Task: estimate the ML-r2SCAN result for a dilute O impurity in Hf (hafnium) (No. 194).
Answer: enthalpy of solution from the pure element -2.93 eV